Provenance: each value below was estimated by a machine-learned model emulating the named method, and none was calculated or measured. Some random noise has been added.

Going by ML-estimated r2SCAN, the work of separation for the RuAl(110)/β-YF3-type YF3(111) boundary decorated with a sheet density of 5.9e14 S atoms per cm² (remark: not checked against measurements) should be 0.00 J/m2.
In the ML-estimated HSE06 description of a single H atom replacing Si with substitutional W on the Ge site as its nearest neighbour in SiGe (F-43m), the pair dissociation energy (energy needed to split the neutral pair into isolated neutral defects) is 1.9 eV.
Estimated work of adhesion (energy per area to part the interface into relaxed surfaces, leaving the impurity where the energy is lower) for the interface between Cd(0001) and matlockite-type LaOBr(001) containing 2.3e14 atoms/cm² of Cl (remark: this method failed a lab check: a work of adhesion's change between two substrates) (ML-estimated r2SCAN+rVV10): about 0.4 J/m2.
ML-estimated r2SCAN puts the relaxed work of separation (impurity left on the energetically preferred surface) for the Sn(100)/ZrO2(001) (tetragonal zirconia structure) interface with 1.1e15 F atoms per square centimetre (remark: not checked against measurements) at about 1.15 J/m².
Density functional theory with ML-estimated r2SCAN puts the interfacial work of separation for spinel-type ZnGa2O4(001) covered first with O at 8.7 atoms per nm² and then with Rh(001) (remark: not checked against measurements) at 0.4 J/m².
Density functional theory with ML-estimated HSE06 puts the interstitial detachment energy (cost of moving the added interstitial far from the cluster, all species neutral) for an extra Ag atom between lattice sites bound to the vacancy-dopant cluster As4V in silicon at 3.57 eV.
Modelling Zn substituting for Ge placed at the amorphous TiZrO4-on-Ge(001) interface (remark: an idealized interface; a learned potential made the glass) with ML-estimated r2SCAN, one finds that the dopant segregation energy (best interface site relative to the semiconductor interior, negative if the interface is preferred) is -0.2 eV.
